Machine-learning estimates, not calculations

Calculations on migration of the vanadium interstitial in SiC (space group P6$_{3}$mc) (4H, +1 charge state) with surrogate r2SCAN yield a migration barrier of 2.99 eV.